Calculated results with some random noise added

monoclinic ZrO2, complex of C at an O site and Sc substituting for Zr | approximate HSE06 | stabilization energy of the pair in C_O(+2) + Sc_Zr(-1) → C_O–Sc_Zr(+1): 1.02 eV
diamond cubic Si, one Pt atom in place of a host Si atom directly beside an interstitial H atom | approximate HSE06 | charge-conserving binding energy for Pt_Si(0) + H_i(-1) → Pt_Si–H_i(-1): 2.26 eV
wurtzite AlN, missing nitrogen atom | approximate HSE06 | +2/+1 charge-state transition energy above the VBM: 1.13 eV
beta-Ga2O3 [C2/m], nearest-neighbour configuration of the Li-on-Ga substitution and Si on the Ga sublattice | approximate HSE06 | binding energy (positive if they attract) (between neutral defects): 3.53 eV
wurtzite GaN, substitutional Be on the Ga site in the first coordination shell of a vacancy left by a missing Ga atom | approximate HSE06 (remark: Be_Ga–v_Ga can rearrange into a lower defect) | binding energy (positive if they attract) (Be_Ga(-1) + v_Ga(-1) → Be_Ga–v_Ga(-2)): -0.01 eV
α-quartz SiO2, first-neighbour pair formed by a single O vacancy and one P atom in place of a host Si atom | approximate HSE06 | +1/0 ionization level above the VBM: 5.71 eV
HfO2 [Pca21], 1NN complex of N on the O sublattice with N on the O sublattice | approximate HSE06 (remark: N_O–N_O(+4) may not be converged) | binding energy (positive if they attract) (N_O(+2) + N_O(+2) → N_O–N_O(+4)): 2.68 eV
β-Si3N4, B on Si's site next to P on Si's site | approximate HSE06 | binding energy associated with B_Si(0) + P_Si(+1) → B_Si–P_Si(+1): 0 eV
α-Al2O3, V_Al vacancy beside substitutional carbon on the aluminum sublattice | approximate HSE06 (remark: v_Al can rearrange into a lower defect) | energy gain upon C_Al(+1) + v_Al(0) → C_Al–v_Al(+1): 1.74 eV